Crystal & Space group & Method & m$_{h}$* [m0] \\
\hline
RbRh(SeS$_{4}$)$_{2}$ & P$\bar{3}$, trigonal & ML-r²SCAN & 1.84 \\
Sc3MoN4 & I-43m & ML-r²SCAN+rVV10 & 1.37 \\